| Compound | Symmetry | Case | Theory | Remark | Result |
|---|---|---|---|---|---|
| a-ZrO2 with a Ru3Tl metal gate, with 2 interfacial O atoms per nm² | - | - | ML-r2SCAN | a learned potential made the glass; this method failed a lab check | effective work function 4.63 eV |
| I4/mmm Ba2ZnN2(110) on F-43m GaAs(110), fit 2 | - | - | ML-r²SCAN+rVV10 with HSE06 band edges | - | valence offset (film less substrate) -0.53 eV |
| CsZr6NbSe8S4(01-12) slab | #160 | - | ML-r2SCAN | - | surface energy 0.41 J/m² |
| Mo3B2(201)/monoclinic ZrO2(111) contact | - | - | ML-r²SCAN+rVV10 with HSE06 band edges | this method failed a lab check | electron barrier 1.38 eV |
| amorphous SiO2–HfO2 dielectric stack incorporating a layer of Hg–Eu–O with cation fractions of 50% Hg and 50% Eu | - | - | ML-r2SCAN | a learned potential made the glass; this method failed a lab check; the HfO2 is largely crystalline | threshold shift -0.709 V |
| Be2CdZnSe4 | #121 | neutral selenium vacancy, Se-rich limit | ML-HSE06 | - | formation energy 3.14 eV |
| ErAuO2(10-11) slab | #166 | from the bulk band edges | ML-r2SCAN | 4f levels left out | ionization energy 4.31 eV |
| amorphous AlHoO3 on 4H-SiC | - | - | ML-r²SCAN with hybrid band edges | a learned potential made the glass; this method failed a lab check; 4f levels left out | electron barrier 0.66 eV |
| BAsO4(100) on an Al4SiC4(10-10) substrate | - | - | ML-r²SCAN+rVV10 | this method failed a lab check | work of separation 1.90 J/m² |
| monolayer MoSSe (Se side down) on Al(100) | - | - | ML-r²SCAN+rVV10 | - | unrelaxed work of separation 0.41 J/m² |
| amorphous Ge33Si19Se14S34 (at.%) | - | - | an ML model of a learned potential | - | density 3.04 g/cm³ |
| HfTi2O | #15 | - | ML-r2SCAN | - | phonon-limited resistivity at 300 K 44.5 μΩ cm |
| PuSiTe(001) slab | #139 | - | ML-RPBE | - | adsorption energy of OOH by RPBE 4.00 eV |
| Pt2Bi3Te | #164 | - | ML-r2SCAN | - | bulk modulus 49.0 GPa |
| C8H16Ag2N8Zn | #12 | - | ML-HSE06 | - | electronic permittivity 2.70 |
| Sr0.5Pb0.5TiO3/La0.5Bi0.5ScO3 on LaScO3(001) | - | - | an ML model of a dielectric-dependent hybrid + SOC | this method failed a lab check | electron barrier from the first layer into the second 0.99 eV |